# Properties predicted by machine learning for possibly hypothetical materials (not first-principles results)

ML-r2SCAN meta-GGA run on tetragonal Cu₁₆TaV₈W₇ (I4/mmm, no. 139) finished: elastic modulus (E) = 207 GPa
ML-r²SCAN+rVV10 run on monoclinic AgAs₁₄H₈N₅ (C2/c, no. 15) finished: elastic modulus (E) = 20.1 GPa
ML-DFT (PBEsol) run on monoclinic Ag₂GeMgO₄ (P2/m, no. 10) finished: elastic modulus (E) = 126 GPa
ML-r2SCAN meta-GGA run on orthorhombic Ge₃Ir₅ (Cmmm, no. 65) finished: elastic modulus (E) = 236 GPa
ML-r²SCAN+rVV10 run on tetragonal CaTe₂Zn (I4̄2d, no. 122) finished: elastic modulus (E) = 17.7 GPa
ML-r2SCAN meta-GGA run on tetragonal Se₄Ti₅W (P4/mmm, no. 123) finished: elastic modulus (E) = 127 GPa
ML-r²SCAN+rVV10 run on Mg26ZnO27 (Fm-3m) finished: elastic modulus (E) = 325 GPa
ML-r2SCAN meta-GGA run on rhombohedral AsP₄S₃Y₈ (R3̄m, no. 166) finished: elastic modulus (E) = 155 GPa
ML-r²SCAN+rVV10 run on CdZn3Sb2N6 (P21) finished: elastic modulus (E) = 162 GPa
ML-r2SCAN meta-GGA run on orthorhombic BaO₆Pb₃ (Cmmm, no. 65) finished: elastic modulus (E) = 102 GPa
ML-r²SCAN+rVV10 run on cubic AuGaSr (P2₁3, no. 198) finished: elastic modulus (E) = 43.4 GPa
ML-r2SCAN meta-GGA run on Ba12Si5Ag6Au10 (P1) finished: elastic modulus (E) = 40.8 GPa
ML-DFT (PBEsol) run on monoclinic Al₆Ba₃Ge₂O₁₆ (C2, no. 5) finished: elastic modulus (E) = 100 GPa
ML-r2SCAN meta-GGA run on tetragonal LaNi₉Si₄ (I4/mcm, no. 140) finished: elastic modulus (E) = 179 GPa
ML-r2SCAN meta-GGA run on monoclinic P₆PrTi₅ (C2/m, no. 12) finished: elastic modulus (E) = 191 GPa
ML-r²SCAN+rVV10 run on cubic ordered SrSe₀.₇₅S₀.₂₅ (Pm3̄m, no. 221) finished: elastic modulus (E) = 80 GPa
ML-r2SCAN meta-GGA run on orthorhombic C₂CaGa₂N₄ (Cmcm, no. 63) finished: elastic modulus (E) = 87 GPa
ML-r2SCAN meta-GGA run on trigonal Hf₄₂O₁₅S₇Ta (P3̄1m, no. 162) finished: elastic modulus (E) = 241 GPa
ML-r2SCAN meta-GGA run on Sc2MgTi3N6 (C2/m) finished: elastic modulus (E) = 449 GPa
ML-r2SCAN meta-GGA run on RaCl2 (P42/mnm) finished: elastic modulus (E) = 21.6 GPa
ML-r2SCAN meta-GGA run on tetragonal AgIn₄Nb₅ (P4/mmm, no. 123) finished: elastic modulus (E) = 149 GPa
ML-r2SCAN meta-GGA run on PrCoPb (P63mc) finished: elastic modulus (E) = 92 GPa
ML-r2SCAN meta-GGA run on monoclinic Nb₃Rh₆Zr (P2₁/m, no. 11) finished: elastic modulus (E) = 190 GPa
ML-r²SCAN+rVV10 run on Cs2NiSe2 (Pbam) finished: elastic modulus (E) = 32.1 GPa
ML-r²SCAN+rVV10 run on cubic AlGa₃Gd (Pm3̄m, no. 221) finished: elastic modulus (E) = 106 GPa
ML-r²SCAN+rVV10 run on Si7MoSe16 (I-4) finished: elastic modulus (E) = 24.4 GPa
ML-r²SCAN+rVV10 run on SnGeSi2 (P-3) finished: elastic modulus (E) = 115 GPa
ML-r²SCAN+rVV10 run on tetragonal Ba₂CuF₂ (I4/mmm, no. 139) finished: elastic modulus (E) = 44.7 GPa
ML-r²SCAN+rVV10 run on monoclinic CrS₃Ta (P2₁/m, no. 11) finished: elastic modulus (E) = 118 GPa
ML-r2SCAN meta-GGA run on tetragonal BaMo₂O₁₀Sc₂ (I4₁/amd, no. 141) finished: elastic modulus (E) = 110 GPa
ML-r2SCAN meta-GGA run on orthorhombic CuIn₅Sr (Cmcm, no. 63) finished: elastic modulus (E) = 50 GPa
ML-r²SCAN+rVV10 run on monoclinic ordered GeTe₀.₅Se₀.₅ (P2₁/c, no. 14) finished: elastic modulus (E) = 39.8 GPa